Surrogate-model predictions

ML-estimated HSE06 run on hexagonal La2O3, substitutional Li on the La sublattice paired with Sr on the La site (remark: shallow levels aren't counted) finished: (-1/-3) level measured from the valence band maximum = 1.52 eV
surrogate HSE06 run on zinc-blende SiGe, first-neighbour pair formed by C at an interstitial site and an empty Ge lattice site, an ordered alloy (remark: shallow levels aren't counted) finished: 0/-1 charge-state transition energy above the VBM = 0.56 eV
surrogate HSE06 run on cubic Y2O3 (Ia-3), nearest-neighbor pair of interstitial H and substitutional Li on the Y sublattice (remark: shallow levels aren't counted) finished: thermodynamic 0/-1 level above the valence band = 1.02 eV
ML-HSE06 run on rutile SnO2 (P42/mnm), 1NN complex of interstitial F with Zr at a site normally held by Sn (remark: shallow levels aren't counted) finished: ε(0/-1) above the valence band maximum = 1.11 eV